# Output of a DFT surrogate (not simulated directly)

ML-r2SCAN+rVV10 run on NiAl (110)/LaGaO3 (010) (orthorhombic perovskite structure) interface (remark: this method failed a lab check) finished: work of separation = 2.23 J/m²
ML-r2SCAN meta-GGA run on cubic InRh4Ca (F-43m, #216) finished: plasma frequency = 4.40 eV
ML-r2SCAN meta-GGA run on monoclinic SnVSrBaO6 (C2/c, #15) finished: electron effective mass = 3.8 electron masses
ML-r2SCAN with HSE06 band edges run on Bi4Ta2O11 (P-1), interstitial H, in the growth that favours it most (remark: further charges may be stable) finished: formation energy with Fermi level in mid gap = 0.37 eV
an ML model of a dielectric-dependent hybrid with spin–orbit coupling run on interface of SrZrO3 with Ca0.5Pb0.5Hf0.5Ge0.5O3, (001) orientation, at the in-plane lattice constant of SrTiO3 (remark: this method failed a lab check) finished: hole barrier from the first layer into the second = -1.51 eV
ML-r2SCAN+rVV10 run on AlGaAs2 (112) [P-4m2] [zincblende (110)]/La (0001) [P6_3/mmc] stack (remark: this method failed a lab check) finished: work of separation = 2.09 J/m²
ML-r2SCAN+rVV10 with HSE06 band edges run on Se (10-10) [P3_121] with a Sb2Te3 (0001) [R-3m] overlayer, coincidence cell 2 finished: valence offset (film less substrate) = 0.56 eV
ML-r2SCAN+rVV10 run on Pr2Zn3Sb4 (Pnma) (remark: 4f levels left out) finished: estimated band gap = 0.00 eV
ML-r2SCAN+U+rVV10 run on monoclinic NH5FeSeO2Cl2 (C2/c, #15) finished: hole mass = 17.0 m_e
ML-r2SCAN with HSE06 band edges run on orthorhombic Ba2Ge (Pnma, #62), Ge-site Ga (GaGe) (remark: further charges may be stable) finished: transition level above valence band (0/-1) = 0.28 eV
ML-r2SCAN with HSE06 band edges run on triclinic SnHfS4 (P-1, #2), Sn-site Al (AlSn) (remark: further charges may be stable) finished: transition level above valence band (+1/0) = 0.38 eV
an ML model of the study of a defect (r2SCAN, against HSE06's band edges) run on AgBSe2 (I-42d), Pr on Ag's site (remark: further charges may be stable) finished: defect's formation energy in mid-gap, under the growth that favours it = 4.11 eV
ML-r2SCAN meta-GGA run on Si solute in hcp Co at 800 K finished: free energy of segregation to grain boundaries = -0.25 eV
an ML model of a dielectric-dependent hybrid with spin–orbit coupling run on interface of β-Al1.5In0.5O3 with β-Al0.5In0.25Ga1.25O3, (010) orientation, at the in-plane lattice constant of β-Ga2O3 (remark: this method failed a lab check) finished: hole barrier from the first layer into the second = -0.33 eV
ML-HSE06 hybrid DFT run on trigonal YH2F (P-3m1, #164) finished: estimated band gap = 1.80 eV
ML-r2SCAN meta-GGA run on tetragonal TiMgY2N (P4/mmm, #123), neutral vacant N site (VN), N-rich finished: formation energy = 4.55 eV